# Approximate values from a learned model for real and hypothetical materials

We ran ML-r2SCAN+rVV10 on the Ta-terminated Ta2N(0001)–AgMg(110) interface (remark: this method failed a lab check) and found that its work of separation is 3.26 J/m².
When triclinic Ba3H4LiN7S (#2) is calculated with ML-r2SCAN+rVV10, the hole mass is 3.9 m_e.
We ran ML-r2SCAN on the (001) surface of In2SiO5 (I41/amd) and found that its surface energy is 1.24 J/m².
We ran ML-r2SCAN on a learned potential's paths on Ge vacancy migration in orthorhombic ordered HfGe1.5Si0.5 (#51) (path: the easiest) and found that its migration barrier is 0.37 eV.
We ran ML-r2SCAN on a neutral La vacancy in LaHf4N3 (P63/mmc) (La-rich) and found that its formation energy is 1.79 eV.
We ran ML-r2SCAN on the (1 0 1) facet of orthorhombic cesium holmium telluride (CsHoTe2) (#63) (remark: 4f levels left out) and found that its ionization potential is 4.41 eV.
We ran ML-r2SCAN on the (1 0 2) facet of tetragonal lithium zinc indium telluride (LiZn2InTe4) (#82) and found that its surface energy is 0.35 J/m².
When Tl(0001) on PbWO4(001) (scheelite structure) is calculated with ML-r2SCAN+rVV10 with HSE06 band edges, the electron barrier is 0.82 eV.
When Sn as a dilute alloying solute in cubic Pd (#225) is calculated with ML-r2SCAN, the heat of solution from its element is -2.04 eV.
We ran ML-r2SCAN on a neutral Al-site vacancy (V_Al) in cubic Pd-Mg-Al compound Pd2MgAl (#225) (Al-rich regime) and found that its formation energy is 2.53 eV.
We ran ML-PBEsol on Mg2ScSb3O10(OH)2 (P-1) and found that its bulk modulus is 102 GPa.
When monoclinic Li42Tl7Sn21Te2Pd (#11) is calculated with ML-r2SCAN, the estimated band gap is 0.00 eV.